Calculated results with some random noise added

According to approximate hybrid DFT (HSE06), a defect pair of Zn-site Li and O-site N in InGaZnO4 [P2/m] (ordered alloy) (remark: the host may rearrange around Li_Zn–N_O(+6); Li_Zn–N_O(+6) may not be converged; Li_Zn–N_O(+4) has rearranged away from the named sites; Li_Zn–N_O(+4) may not be converged) has an ε(6+/4+) − Ev of -0.32 eV.
At the approximate hybrid DFT (HSE06) level, Sr on Zr's site next to Sr on Zr's site in monoclinic ZrO2 [P21/c] (remark: the host may rearrange around Sr_Zr–Sr_Zr(-2)) shows an ε(2−/4−) − Ev of 2.2 eV.
According to approximate hybrid DFT (HSE06), Be on Si's site next to Cl on C's site in 4H-SiC [P63mc] has an ε(+/0) − Ev of 3.04 eV.
At the approximate hybrid DFT (HSE06) level, N on P's site next to a vacancy of P in zinc-blende GaP [F-43m] (remark: N_P–v_P(-3) can rearrange into a lower defect; N_P–v_P can rearrange into a lower defect) shows an ε(−/3−) − Ev of 1.91 eV.
According to approximate hybrid DFT (HSE06), a defect pair of O-site F and Hf-site Sr in HfO2 [Pca21] (remark: the host may rearrange around F_O–Sr_Hf(+2); the host may rearrange around F_O–Sr_Hf(+1)) has an ε(2+/+) − Ev of 0.68 eV.
At the approximate hybrid DFT (HSE06) level, a defect pair of La-site Ca and O-site N in rhombohedral LaAlO3 shows an ε(3+/2+) − Ev of 1.36 eV.
According to approximate hybrid DFT (HSE06), a defect pair of Hf-site Ga and Hf-site Sr in ordered Hf0.5Zr0.5O2 [Pc] (ordered alloy) (remark: the host may rearrange around Ga_Hf–Sr_Hf(-1)) has an ε(−/3−) − Ev of 1.92 eV.
At the approximate hybrid DFT (HSE06) level, a defect pair of Ge-site Hf and Ge-site Y in quartz-type GeO2 (remark: the host may rearrange around Hf_Ge–Y_Ge(+1); a lower state of Hf_Ge–Y_Ge(+1) may be missing; the host may rearrange around Hf_Ge–Y_Ge(+2)) shows an ε(2+/+) − Ev of 0.67 eV.